Surrogate-model predictions for known or invented materials (not simulated directly)

Ba2PdF6 (space group Cmce), (311) surface, from the bulk band edges by ML-DFT (r2SCAN) -> VBM depth below vacuum 6.34 eV